ML-r2SCAN and r2SCAN+rVV10 gives K2CsSbS4 (space group I-42m, No. 121) a highest polar longitudinal optical phonon frequency of 373 cm^-1.
ML-r2SCAN gives La2SrO4 (space group Pnma, No. 62) a highest polar longitudinal optical phonon frequency of 566 cm^-1.
ML-r2SCAN+U and HSE06 gives InKCs2F6 (space group Fm-3m, No. 225) a highest polar longitudinal optical phonon frequency of 487 cm^-1.
ML-r2SCAN+rVV10 and r2SCAN predicts that Rb3SbS4 (space group Pnma, No. 62) has a highest polar longitudinal optical phonon frequency of 392 cm^-1.
ML-r2SCAN+rVV10 and r2SCAN predicts that Cu2LiPSe4 (space group I-42m, No. 121) has a highest polar longitudinal optical phonon frequency of 405 cm^-1.
ML-r2SCAN+rVV10 and r2SCAN gives C15H13ClN2O2 (space group P-1, No. 2) a highest polar longitudinal optical phonon frequency of 3347 cm^-1.
ML-r2SCAN+rVV10 and r2SCAN predicts that ordered SrSb0.5As1.5 (space group P2_1/c, No. 14) has a highest polar longitudinal optical phonon frequency of 231 cm^-1.
ML-r2SCAN+rVV10 and r2SCAN predicts that AgGeSbSe3 (space group Cc, No. 9) has a highest polar longitudinal optical phonon frequency of 228 cm^-1.
ML-r2SCAN gives ordered Bi2Se1.5S1.5 (space group P2_1/c, No. 14) a highest polar longitudinal optical phonon frequency of 270 cm^-1.
ML-r2SCAN gives Dy2CsFrH12 (space group Pccn, No. 56) a highest polar longitudinal optical phonon frequency of 1831 cm^-1.
ML-r2SCAN predicts that Ba4CaAu2O8 (space group I4/mmm) has a highest polar longitudinal optical phonon frequency of 620 cm^-1.
ML-r2SCAN and r2SCAN+rVV10 predicts that AlY3O4F4 (space group Cmm2, No. 35) has a highest polar longitudinal optical phonon frequency of 823 cm^-1.